(301)-oriented Ir3 Mg4 Zn1 surface (I4/mmm) by ML-r2SCAN meta-GGA => adsorption energy of H by r2SCAN -1.06 eV
(101)-oriented Ga2 Mg4 N1 surface (I4_1/amd) by an ML model of the study of adsorption in HSE06 (starting from r²SCAN's structures) => adsorption energy of H by HSE06 -0.59 eV
(113)-oriented Al2 La1 Zn3 surface (Cmmm) by an ML model of the study of adsorption in HSE06+D4 (starting from r²SCAN's structures) => adsorption energy of S by HSE06+D4 -2.36 eV
(100)-oriented C1 N2 Y6 surface (C2/m) by an ML model of the study of adsorption in HSE06+D4 (starting from r²SCAN's structures) => adsorption energy of CO by HSE06+D4 -3.29 eV
(110)-oriented C2 Ti1 Zr1 surface (P4/mmm) by an ML model of the study of adsorption in HSE06 (starting from r²SCAN's structures) => adsorption energy of N by HSE06 -0.47 eV
(132)-oriented Ca4 N2 Se1 surface (Cmcm) by ML-RPBE => adsorption energy of H by RPBE -0.79 eV
(001)-oriented Ag1 Cd3 Li8 Sb5 surface (P1) by an ML model of the study of adsorption in HSE06 (starting from r²SCAN's structures) => adsorption energy of H by HSE06 0.65 eV
(011)-oriented In1 Si1 Ti1 surface (Cmcm) by ML-RPBE => adsorption energy of CO by RPBE -1.23 eV